Approximate values from a learned model

[ML-r2SCAN+U] Na3CuAu2O6 [C2]: energy of formation = -0.97 eV/atom
[ML-r2SCAN+rVV10] Rb5CuBi2 [R-3m]: mean electron mass = 0.169 m_e
[ML-r2SCAN+rVV10] V3Se5 [C2/m], (010) surface: work function = 5.30 eV
[ML-r2SCAN] La3ZnIn [Cmcm, No. 63], (001)-oriented surface: surface energy = 0.84 J/m2